Crystal & Method & Remark & Electron injection barrier [eV] \\
\hline
Ni3Sb on Si(001), with segregated Sc & ML-r2SCAN with HSE06 band edges & this method failed a lab check & 0.4 \\
calcium monosilicide on aluminum nitride (000$\bar{1}$) & ML-r2SCAN with HSE06 band edges & this method failed a lab check & 3.0 \\
ZrGa2 on AlAs(001) & ML-r2SCAN with HSE06 band edges & this method failed a lab check & 0.7 \\
HfH2 on InAlAs2(001) & ML-r2SCAN with HSE06 band edges & this method failed a lab check & 0.4 \\